Estimated by a model fitted to DFT

the PtTe (0001)/RbLuO2 (10-14) interface was studied in surrogate r2SCAN+rVV10 (remark: this method failed a lab check: work of separation), where its W_sep equals 0.53 J/m^2.
Within surrogate r2SCAN+rVV10, the PtGe (101)/LaScO3 (100) interface (remark: this method failed a lab check: work of separation) is found to have a W_sep of 1.2 J/m^2.
Within surrogate r2SCAN+rVV10, Rh(111) on Ta2C(01−11) (anti-CdI2 structure) (remark: this method has passed no lab check, and failed one on pairs that react) is found to have a W_sep of 5 J/m^2.
the BaSnF6 (11-20)/CsAu (110) interface was studied in surrogate r2SCAN+rVV10, where its W_sep equals 0.38 J/m^2.